Learned estimates of DFT results for possibly hypothetical materials

## Zn4TeS3 (P-43m)
ML-HSE06 results
predicted energy band gap: 2.36 eV